This document contains no calculations or measurements, only machine-learned estimates of what each named method would give. Some random noise has been added.

The value we adopt for the surrogate r2SCAN dopant segregation energy (best interface site relative to the semiconductor interior, negative if the interface is preferred) of an interstitial C atom in the interfacial region of Mo (bcc)/SiGe(001) (remark: an idealized interface) is -2.6 eV.
The surrogate r2SCAN number for the segregation energy (negative when the best interface site is more stable than a site inside the semiconductor) of an interstitial Pt atom at an interface site in the Sb (arsenic type)/Ge(001) stack (remark: an idealized interface) is -1.7 eV.
Entry for a Co-on-Zn substitution paired with a Hf-on-Zn substitution in zinc blende ZnSe (F-43m): surrogate HSE06 pairing energy for neutral defects (> 0 is attractive) = 1.16 eV.
Surrogate r2SCAN predicts the segregation energy for the Li interstitial at the interface between Sc (hcp) and Si(001) (remark: an idealized interface) to be -0.7 eV.
The surrogate HSE06 value of the binding energy (positive if they attract) (between neutral defects) for a vacancy–B defect pair (V_{As}–B_{i}) in CuAu-I ordered InGaAs2 (an ordered alloy) is 2.7 eV.
[surrogate HSE06] The association energy (positive if bound) for neutral defects for a vacancy–Co defect pair (V_S–Coᵢ) in molybdenite (MoS₂) (P6₃/mmc, No. 194) is about 0.60 eV.
The separation energy per unit area (after relaxation, impurity kept on the side that minimizes the energy) that surrogate r2SCAN assigns to the interface between Pt(001) and PtCoO2(11-20) containing an amount of Mg equivalent to 0.45 ML (remark: not checked against measurements) is 2.45 J/m^2.
With surrogate HSE06, the capture energy (drop in energy on adding one neutral interstitial to the neutral cluster) for a vacancy whose nearest neighbours include four Ge in diamond cubic Si with interstitial Zr attached is 2.7 eV.
The surrogate r2SCAN prediction for the interface segregation energy of a single N atom replacing Si at the ZrH/Si(110) interface (remark: an idealized interface) is -3.5 eV.
What does surrogate r2SCAN give for the impurity-modified work of separation of a layer of Pb(111) on a substrate of HfGeO4(112) with 11.7 atoms of Cl per square nanometre sandwiched between them (remark: not checked against measurements)? 0.32 J/m^2.
For the binding energy (positive means attraction) for neutral defects of a complex of Sb substituting for Si and Au substituting for Zr (SbSi–AuZr) in zircon-type ZrSiO4, surrogate HSE06 yields 4.6 eV.
For reference, the surrogate r2SCAN bulk-to-interface segregation energy for Be occupying one Si site at the interface of TiAl on Si(001) (remark: an idealized interface) is -1.88 eV.
The surrogate r²SCAN+rVV10 data give the film-substrate work of separation (including relaxation, with the impurity remaining on the surface where it is more stable) for the interface between Ni(111) and polar orthorhombic hafnia-type ZrO2(100) containing F impurities at 7.8e14 cm⁻² (remark: this method failed a lab check: a work of adhesion's change between two substrates) as 1.7 J/m^2.
Turning to Zr substituting for W and the H-on-S substitution on neighbouring sites in single-layer WS2, the surrogate HSE06 binding energy (neutral pair relative to its separate neutral parts, positive if bound) amounts to 1.36 eV.
If you need the relaxed work of separation (impurity left on the energetically preferred surface) for YOF(0001) coated with Pt(111), with S impurities at 3.5e14 cm⁻² at the boundary (remark: this method failed a lab check: a work of adhesion's change between two substrates), surrogate r²SCAN+rVV10 gives 0.31 J/m^2.
The surrogate HSE06 value of the overall cluster binding energy (all species neutral, positive when more stable than the fully separated parts) for the dopant-decorated vacancy Al3GeV in Si is 4.0 eV.
In this work, the E$_{bind}$ (neutral pair from neutral constituents, positive = bound) for a substitutional palladium impurity at the hafnium site paired with a vacant oxygen site (PdHf–VO) in monoclinic HfO$_{2}$ (P2$_{1}$/c) at the surrogate HSE06 level is 5.0 eV.
Within the surrogate r2SCAN approximation, the interfacial segregation energy (energy at the preferred interface site, taking the semiconductor interior as zero) for the Ru_i defect at the junction of Pt (fcc) and Si(110) (remark: an idealized interface) takes the value about -1.7 eV.
